ML estimates for possibly hypothetical materials:

rhombohedral PdCoO2(01-12) covered by hexagonal Re(0001) by ML-r²SCAN+rVV10 (remark: this method failed a lab check) -> work of separation 3.21 J/m²
orthorhombic Ca2Si(001) covered by TiSi2(010) [Fddd] by ML-r²SCAN+rVV10 (remark: this method failed a lab check) -> work of separation 1.71 J/m²
tetragonal Cu2HgSiTe4(001) covered by orthorhombic Pd2B(010) by ML-r²SCAN+rVV10 (remark: this method failed a lab check) -> work of separation 1.30 J/m²
F-43m BeS(110) on P4/nmm NdOBr(001) by ML-r²SCAN+rVV10 (remark: this method failed a lab check) -> work of separation 0.20 J/m²
α-B6O(10-11) covered by cubic TiN(100) by ML-r²SCAN+rVV10 (remark: this method failed a lab check) -> work of separation 2.16 J/m²
orthorhombic CaSc2O4(001) covered by cubic NbC(100) by ML-r²SCAN+rVV10 (remark: this method failed a lab check) -> work of separation 1.39 J/m²
Fm-3m SrF2(111) on Fd-3m Si(100) by ML-r²SCAN+rVV10 (remark: this method failed a lab check) -> work of separation 0.57 J/m²
Fm-3m Pb(110) on Fm-3m MgO(100) by ML-r²SCAN+rVV10 (remark: this method failed a lab check) -> work of separation 0.42 J/m²
orthorhombic Ru2Si(001) covered by hexagonal YCu5(10-10) by ML-r²SCAN+rVV10 (remark: this method failed a lab check) -> work of separation 3.60 J/m²
P63/mcm Sc5Ge3(0001) on I41/amd TbPO4(110) by ML-r²SCAN+rVV10 (remark: this method failed a lab check) -> work of separation 1.19 J/m²
TiO2(100) [P4_2/mnm] covered by cubic Sc2O3(100) by ML-r²SCAN+rVV10 (remark: this method failed a lab check) -> work of separation 1.34 J/m²
rock-salt GdSb(100) covered by cubic BaNbO3(111) by ML-r²SCAN+rVV10 (remark: this method failed a lab check) -> work of separation 1.88 J/m²